Machine-learning estimates, not calculations

1. Pm-3m LaSn3(110) on Cmcm TaB(010): ML-estimated r2SCAN+rVV10 work of separation 3.2 J/m²
2. rutile RuO2(110) grown on zinc-blende AlSb(100): ML-estimated r2SCAN+rVV10 (remark: this method failed a lab check: work of separation) work of separation 2.4 J/m²
3. rhombohedral Sr2NBr(0001) grown on rhombohedral TlBiTe2(0001): ML-estimated r2SCAN+rVV10 work of separation 0.2 J/m²
4. TiSi2(010) [Cmcm] grown on orthorhombic Co2Si(100): ML-estimated r2SCAN+rVV10 work of separation 5.7 J/m²
5. L21 Co2FeAl(111) grown on C49 ZrSi2(001): ML-estimated r2SCAN+rVV10 work of separation 4.1 J/m²
6. cubic LaPd3(110) grown on WC-type MoP(10-10): ML-estimated r2SCAN+rVV10 work of separation 3 J/m²
7. hexagonal Tc(10-11) grown on fcc Ag(110): ML-estimated r2SCAN+rVV10 work of separation 3 J/m²
8. monoclinic CuAl(11-2) grown on cubic PbS(100): ML-estimated r2SCAN+rVV10 (remark: this method failed a lab check: work of separation) work of separation 1.1 J/m²
9. tetragonal CuGaS2(110) grown on cubic InSb(110): ML-estimated r2SCAN+rVV10 work of separation 0.4 J/m²
10. orthorhombic Si2N2O(110) grown on orthorhombic RuAs2(010): ML-estimated r2SCAN+rVV10 work of separation 1.1 J/m²
11. tetragonal W2B(101) grown on fcc Cu(111): ML-estimated r2SCAN+rVV10 work of separation 3.8 J/m²
12. film of AgMg(110) on HfO2(101) (tetragonal zirconia structure): ML-estimated r2SCAN+rVV10 (remark: this method failed a lab check: a work of adhesion's change between two substrates) work of separation 1 J/m²
13. P63/mcm Hf5Si3(10-10) on P4/nmm ZrSiSe(001): ML-estimated r2SCAN+rVV10 work of separation 2.1 J/m²
14. R-3m NaYS2(0001) on P-6c2 BaTiSi3O9(0001): ML-estimated r2SCAN+rVV10 work of separation 0.9 J/m²
15. hexagonal TaSi2(10-10) grown on tetragonal SrTiN2(001): ML-estimated r2SCAN+rVV10 (remark: this method failed a lab check: work of separation) work of separation 2 J/m²
16. hexagonal Pt2B(0001) grown on β-Mg2V2O7(010): ML-estimated r2SCAN+rVV10 (remark: this method failed a lab check: work of separation) work of separation 0.9 J/m²
17. Pnma Ni2Ge(100) on P4/mmm NbRu(101): ML-estimated r2SCAN+rVV10 work of separation 3.7 J/m²
18. cubic BaSnO3(100) grown on cubic CuI(110): ML-estimated r2SCAN+rVV10 work of separation 0.7 J/m²
19. α-Mg3Sb2(0001) grown on zinc-blende BeTe(110): ML-estimated r2SCAN+rVV10 work of separation 0.5 J/m²
20. cubic TiN(100) grown on cubic CsF(100): ML-estimated r2SCAN+rVV10 (remark: this method failed a lab check: work of separation) work of separation 0.6 J/m²
21. cubic Pd3Sn(100) grown on cubic Sc3InN(100): ML-estimated r2SCAN+rVV10 work of separation 3.7 J/m²
22. cubic TbHg(100) grown on tetragonal Ta2B(001): ML-estimated r2SCAN+rVV10 work of separation 3.5 J/m²
23. Pm-3m ZrRu(100) on F-43m TiCoSb(110): ML-estimated r2SCAN+rVV10 (remark: this method failed a lab check: work of separation) work of separation 3.6 J/m²
24. film of Na(110) on SrO-terminated SrTiO3(001) (cubic perovskite type): ML-estimated r2SCAN+rVV10 (remark: this method failed a lab check: a work of adhesion's change between two substrates) work of separation 0.4 J/m²